According to ML-r2SCAN, the (100) surface of Ca3Cu10Ge7Se6S12 in Pnn2 (from the bulk band edges) has an ionization potential of 4.98 eV.

At the ML-r2SCAN level, the (202̄1) surface of hexagonal actinium nitride (AcN) in P6₃mc (from the bulk band edges) shows an ionization potential of 2.26 eV.

At the ML-r²SCAN+rVV10 level, monoclinic ZnSn₇S₈C₈N₈F₈(111) in Cm (from the bulk band edges) shows an ionization potential of 6.08 eV.

According to ML-HSE06, the (110) surface of YAg(SiO3)2 in C2/c (from the bulk band edges) has an ionization potential of 7.56 eV.

According to ML-HSE06, cubic CoRu(201) in P2₁3 (from the bulk band edges) has an ionization potential of 5.42 eV.

According to ML-r2SCAN, monoclinic Gd₂BaSi₂S₈(010) in Cc (from the bulk band edges) has an ionization potential of 6.18 eV.

According to ML-HSE06, the (100) surface of MgTiIrAl in F-43m (from the bulk band edges) has an ionization potential of 3.67 eV.

According to ML-HSE06, orthorhombic Bi₄CaO₇(010) in Pmn2₁ (from the bulk band edges) has an ionization potential of 5.83 eV.